Estimates, from a fitted model

For each compound: ML-estimated bulk modulus [GPa]; ML-estimated highest phonon frequency [cm^-1]; ML-estimated heat conductivity [W/(m K)]; ML-estimated modulus of rigidity [GPa]; ML-estimated volume per atom [Å³/atom]
Ca$_3$N (calcium nitride) 33.2 350 59 12.0 28.7
SrGaBiAs 45.3 220 7.3 21.8 27.8
NaOs$_2$O$_6$ (sodium osmium oxide) 160 760 5.9 73 12.41
ordered CoSb$_{0.5}$As$_{0.5}$ 138 310 18.2 71 15.09
Zn0.9216Mg0.0384Cu0.03Pb0.01CO3 123 1500 3.21 48.9 9.63
ZrMnTe (zirconium manganese telluride) 72 240 6.8 42.6 21.0
BaTi 20.2 190 4.73 10.4 35.5
Na$_{1.85}$Ag$_{0.15}$CrO$_4$ (sodium silver chromium oxide) (Cmcm) 40.9 930 1.75 17.9 14.04
TbBiO3 91 610 1.43 44.4 15.25
Li3B2H9 14.3 2400 3.67 9.0 8.76
Na$_3$Lu$_3$Ag$_4$Se$_8$ (sodium lutetium silver selenide) 44.8 200 0.78 21.2 23.5
Rb$_3$BiSe$_3$ (rubidium bismuth selenide) 14.3 180 0.57 7.7 37.2
K$_3$SmHfS$_5$ (potassium samarium hafnium sulfide) 36.6 340 1.39 22.3 26.9
Nd$_2$O$_5$Si 112 950 2.76 56 14.02
TiSiO$_4$ (titanium orthosilicate) 173 1000 6.1 89 10.76
Ge$_3$Sb$_{1.94}$Ru$_{0.06}$O$_9$ 44.7 910 2.66 29.2 14.76
LiC3 59 2000 23.9 40.0 10.05
Pd$_3$S$_8$Sb$_2$ 24.0 420 2.99 14.4 21.7
HfSnS (hafnium tin sulfide) 120 290 22.0 65 19.79
Bi$_{10}$O$_{27}$Se$_6$ 52 800 1.23 23.7 15.57
Hf$_2$HgMgNd$_2$O$_9$ 146 730 1.63 68 13.26
PbMoS$_4$ (lead molybdenum sulfide) 34.6 510 1.54 14.7 23.5
AsNO 39.4 1000 11.8 27.7 14.89
EuFMgSb 47.7 280 2.43 28.5 22.7
Si$_{0.9}$Ge$_{0.1}$O$_2$ 45.1 1200 4.06 41.7 12.76
Pb$_7$Cl$_{1.7}$Br$_{0.3}$F$_{12}$ (P$\bar{6}$) 51 370 0.58 17.4 17.48
GdGe2Fe3 124 320 6.2 67 15.47
HgBi$_4$S$_7$ (mercury bismuth sulfide) 42.7 310 0.71 18.9 25.1
Sc$_{0.85}$Co$_{0.15}$ intermetallic 66 250 3.37 31.3 22.1
Sr2MgTi2O7 153 760 2.43 90 12.00
IrPbO3 182 630 6.1 58 12.87
Sr2BiP3O11 72 1100 1.53 37.9 13.50